These calculated values have been blurred a little, so none is exact

approximate HSE06 run on monoclinic HfO2 (space group P21/c), S on O's site next to a vacancy of Hf (remark: S_O–v_Hf can rearrange into a lower defect; the host may rearrange around v_Hf(-2)) finished: pairing energy for S_O⁰ + Va_Hf⁻² ⇌ (S_O-Va_Hf)⁻² (isolated defects minus complex) = 4.57 eV
approximate HSE06 run on diamond cubic Si (space group Fd-3m), Ge on Si's site next to In on Si's site finished: pairing energy for EF = Ev + Eg/2 (isolated defects minus complex) = -0.11 eV